Every entry in this file is a machine-learned estimate of what the listed functional would return, not a calculated or measured result. Some random noise has been added.

The ML-predicted r2SCAN+rVV10 data give the work of separation (relaxed, with the impurity staying on whichever surface gives the lower energy) for a film of NiAl(110) on baddeleyite-type HfO2(111) with 6.2e14 atoms/cm² of B at the interface (remark: this method failed a lab check: a work of adhesion's change between two substrates) as 1.92 J/m2.
Within the ML-predicted r2SCAN approximation, the interfacial work of separation for Tl(0001)/rock salt-type TaN(110) with 7.3 atoms/nm² of N between film and substrate (remark: not checked against measurements) takes the value 0.42 J/m2.
The short answer is that the ML-predicted r2SCAN relaxed work of separation (impurity left on the energetically preferred surface) for Os(0001) on NiGe(111) (MnP structure) with 4.1 atoms of S per square nanometre between them (remark: not checked against measurements) is 0.6 J/m².
ML-predicted r2SCAN predicts the work of adhesion (energy per area to part the interface into relaxed surfaces, leaving the impurity where the energy is lower) for Mg(0001) bonded to rock salt-type TiN(001) with 4.1e14 F atoms per square centimetre in between (remark: not checked against measurements) to be 0.6 J/m2.
With ML-predicted r2SCAN+rVV10, the relaxed separation work for a film of Ru(0001) on B-ended aluminium diboride-type VB2(0001) with S at a dose of 9.3e14 cm^-2 at the interface (remark: this method has passed no lab check, and failed one on pairs that react) is 0.34 J/m2.
